ML-r²SCAN with HSE06 band edges gives a fluorine dopant on an oxygen site (F(O)) in SrBiO₂Br (Cmcm) (growth conditions most conducive to defect formation) (remark: further charges may be stable) a formation energy with Fermi level at valence band top (charge 0) of 1.77 eV. ML-r²SCAN+rVV10 with HSE06 band edges predicts that a selenium vacancy defect (v(Se)) in CaCd₃Se₄ (P4̄3m) (growth conditions most conducive to defect formation) (remark: further charges may be stable) has a formation energy with Fermi level at valence band top (charge 0) of 1.64 eV. ML-r²SCAN with HSE06 band edges predicts that Sm on Ga's site in Ga3AlO6 (P-1) (in the growth that favours it most) (remark: further charges may be stable) has a formation energy with Fermi level at valence band top (charge 0) of 2.19 eV. ML-r²SCAN with HSE06 band edges predicts that a hydrogen interstitial defect (Hᵢ) in Ag₃Cu₃P₂S₈ (P1) (growth conditions most conducive to defect formation) (remark: further charges may be stable) has a formation energy with Fermi level at valence band top (charge 0) of 2.16 eV. ML-r²SCAN+rVV10 with HSE06 band edges predicts that La on S's site in Ba2P2S6 (P21/c) (in the growth that favours it most) (remark: further charges may be stable) has a formation energy with Fermi level at valence band top (charge 0) of 4.01 eV. ML-r²SCAN with HSE06 band edges gives a tin vacancy defect (v(Sn)) in tin dioxide (P2₁) (growth conditions most conducive to defect formation) (remark: further charges may be stable) a formation energy with Fermi level at valence band top (charge 0) of 7.95 eV. ML-r²SCAN+rVV10 with HSE06 band edges gives an aluminum-on-antimony antisite defect (Al(Sb)) in aluminum antimonide (P6₃mc) (growth conditions most conducive to defect formation) (remark: further charges may be stable) a formation energy with Fermi level at valence band top (charge 0) of 2.38 eV. ML-r²SCAN with HSE06 band edges predicts that interstitial Lu in Lu3ScO6 (R-3) (in the growth that favours it most) (remark: further charges may be stable) has a formation energy with Fermi level at valence band top (charge 0) of 4.81 eV. ML-r²SCAN+rVV10 with HSE06 band edges predicts that a bromine dopant on a sulfur site (Br(S)) in silicon disulfide (R3̄m) (growth conditions most conducive to defect formation) (remark: further charges may be stable) has a formation energy with Fermi level at valence band top (charge 0) of 2.05 eV. ML-r²SCAN with HSE06 band edges predicts that a lithium dopant on a zinc site (Li(Zn)) in copper zinc germanium sulfide (I4̄) (growth conditions most conducive to defect formation) (remark: further charges may be stable) has a formation energy with Fermi level at valence band top (charge 0) of 0.84 eV. ML-r²SCAN with HSE06 band edges gives Co on Ni's site in Ni3CdO4 (Pmmm) (in the growth that favours it most) (remark: further charges may be stable) a formation energy with Fermi level at valence band top (charge 0) of 0.56 eV. ML-r²SCAN+rVV10 with HSE06 band edges predicts that an oxygen dopant on a selenium site (O(Se)) in gallium selenide (R3m) (growth conditions most conducive to defect formation) (remark: further charges may be stable) has a formation energy with Fermi level at valence band top (charge 0) of 0.88 eV. ML-r²SCAN with HSE06 band edges predicts that an arsenic dopant on a nitrogen site (As(N)) in silicon nitride (P31c) (growth conditions most conducive to defect formation) (remark: further charges may be stable) has a formation energy with Fermi level at valence band top (charge 0) of 3.36 eV. ML-r²SCAN+rVV10 with HSE06 band edges predicts that a chlorine dopant on a selenium site (Cl(Se)) in La₃CuSnSe₇ (P6₃) (growth conditions most conducive to defect formation) (remark: further charges may be stable) has a formation energy with Fermi level at valence band top (charge 0) of 1.50 eV. ML-r²SCAN with HSE06 band edges predicts that a chlorine dopant on an oxygen site (Cl(O)) in RbNa₂BO₃ (Pmmn) (growth conditions most conducive to defect formation) (remark: further charges may be stable) has a formation energy with Fermi level at valence band top (charge 0) of 3.75 eV. ML-r²SCAN with HSE06 band edges predicts that an indium-on-aluminum antisite defect (In(Al)) in ordered In₀.₂₅Al₀.₇₅P (P4̄3m) (growth conditions most conducive to defect formation) (remark: further charges may be stable) has a formation energy with Fermi level at valence band top (charge 0) of 0.05 eV. ML-r²SCAN with HSE06 band edges gives a rhodium dopant on a gallium site (Rh(Ga)) in gallium(III) sulfide (Imm2) (growth conditions most conducive to defect formation) (remark: further charges may be stable) a formation energy with Fermi level at valence band top (charge 0) of 1.47 eV. ML-r²SCAN+rVV10 with HSE06 band edges gives a magnesium-on-silver antisite defect (Mg(Ag)) in AgMgInSe₃ (Cm) (growth conditions most conducive to defect formation) (remark: further charges may be stable) a formation energy with Fermi level at valence band top (charge 0) of 0.71 eV. ML-r²SCAN with HSE06 band edges predicts that a polonium dopant on an oxygen site (Po(O)) in SrGeTeO₆ (P312) (growth conditions most conducive to defect formation) (remark: further charges may be stable) has a formation energy with Fermi level at valence band top (charge 0) of 4.81 eV. ML-r²SCAN with HSE06 band edges gives a chlorine dopant on a sulfur site (Cl(S)) in Hf₂N₂S (Immm) (growth conditions most conducive to defect formation) (remark: further charges may be stable) a formation energy with Fermi level at valence band top (charge 0) of 1.32 eV. ML-r²SCAN with HSE06 band edges gives a barium-on-magnesium antisite defect (Ba(Mg)) in BaMgGe (Pnma) (growth conditions most conducive to defect formation) (remark: further charges may be stable) a formation energy with Fermi level at valence band top (charge 0) of 1.16 eV. ML-r²SCAN with HSE06 band edges gives interstitial H in MgP2 (P43212) (in the growth that favours it most) (remark: further charges may be stable) a formation energy with Fermi level at valence band top (charge 0) of 2.16 eV. ML-r²SCAN with HSE06 band edges predicts that an aluminum dopant on a silicon site (Al(Si)) in TiFeRuSi (F4̄3m) (growth conditions most conducive to defect formation) (remark: further charges may be stable) has a formation energy with Fermi level at valence band top (charge 0) of 0.26 eV.